Estimated by a model fitted to DFT

monoclinic HfO2 (P21/c), In on Hf's site next to interstitial Fe / ML-predicted HSE06 (remark: shallow levels aren't counted) / ε(-2/-3) − E_V 5.5 eV
wurtzite AlN (P63mc), Ni atom at an interstitial site beside an extra, interstitial Na atom / ML-HSE06 (remark: shallow levels aren't counted) / location of ε(+3/+2) above the valence band edge 0.61 eV
α-Al2O3, nearest-neighbor pair of Zn at an Al site and a Na atom occupying an Al site / ML-HSE06 (remark: shallow levels aren't counted) / ε(+1/0) above the valence band maximum 0.65 eV
rutile SnO2 (P42/mnm), nearest-neighbour configuration of the Zn-on-Sn substitution and the Cu-on-Sn substitution / ML-predicted HSE06 (remark: shallow levels aren't counted) / location of ε(0/-1) above the valence band edge 0.94 eV
3C-SiC, Be on C's site next to interstitial Co / ML-HSE06 (remark: shallow levels aren't counted) / ε(0/-1) − E_V 1.88 eV
c-In2O3, complex of an interstitial Li atom and a single Re atom replacing In at nearest-neighbour separation / ML-HSE06 (remark: shallow levels aren't counted) / +5/+4 thermodynamic level (from VBM) 1.08 eV
beta-Ga2O3, complex of substitutional molybdenum on the gallium sublattice and a molybdenum atom occupying a gallium site / surrogate HSE06 (remark: shallow levels aren't counted) / thermodynamic charge transition level (+2/+1) from the valence band 2.72 eV
baddeleyite (ZrO2), Ba on Zr's site next to F on O's site / ML-estimated HSE06 (remark: shallow levels aren't counted) / (+1/-1) level measured from the valence band maximum 1.44 eV